compound & symmetry & functional & remark & result \\
\hline
MgAu$_6$Ga & Amm2 & ML-DFT-r2SCAN & - & CIELAB lightness L* 88 \\
Ba$_4$Cr$_2$TiS$_9$ & R3m & ML-DFT-r2SCAN & - & ΔE to next VB (same spin) 0.01 eV \\
La$_3$Sn$_3$Bi$_3$Se$_5$S$_{10}$ & Pnnm & ML-r2SCAN+SOC & - & valence-band spin splitting 0.0 meV \\
Mg$_4$Ni$_3$Ag & R$\bar{3}$m & ML-DFT-r2SCAN & - & resistivity × MFP along the best axis 9 ×10⁻¹⁶ Ω m² \\
SnZn₂CsP₃ & Ama2 & ML-r2SCAN and r2SCAN+rVV10 & - & highest polar LO phonon frequency 362 1/cm \\
La$_2$Co$_2$O$_5$ & Cmc2$_1$ & ML-r2SCAN and PBEsol+U & - & refractive index 2.3 \\
MnCoGe$_3$ & Cmmm & ML-DFT-r2SCAN & - & C$_{44}$ 54 GPa \\
Gd$_8$In$_8$AgAu$_7$ & P6$_3$mc & ML-DFT-r2SCAN & probably metallic, and in good metals electrons carry most of the heat & theoretical minimum κ$_L$ 0.48 W/mK \\
Gd$_2$InGeTe$_4$S$_2$ & P1 & ML-r2SCAN+rVV10 & - & cohesive energy 4.2 eV/atom \\
LuFeCoP$_2$ & I$\bar{4}$m2 & ML-DFT-r2SCAN & - & CIELAB lightness L* 72 \\
SrCa$_4$La$_6$CuSe$_{12}$ & P$\bar{3}$m1 & ML-r2SCAN+rVV10 & - & spectral extent of optical hyperbolicity 0.01 eV \\
C40 NbGe$_2$(10$\bar{1}$0) on top of tetragonal Si$_3$Ge(110) [diamond structure (100)] & - & ML-r2SCAN+rVV10 & - & dipole-induced potential shift at the interface -0.9 eV \\